Estimates for ideal, clean interfaces

We ran ML-predicted r2SCAN+rVV10 on Ru(0001)/Na2Se(111) (remark: this method failed a lab check: work of separation) and found that its ideal work of separation is 0.8 J m⁻². When Sn(101)/LaRhO3(001) is calculated with ML-predicted r2SCAN+rVV10 (remark: this method failed a lab check: work of separation), the ideal work of separation is 1.8 J m⁻².